Values estimated by a neural network for materials that may not exist (not calculations):

Sb(BO3)(TeO3) (P-1, #2) / ML-r2SCAN + spin-orbit coupling / valence spin splitting coefficient α 0.000 eV Å
Y5CdTe4 (I4/m, #87) / ML-r2SCAN+rVV10 / reflectance (450 nm) 28 %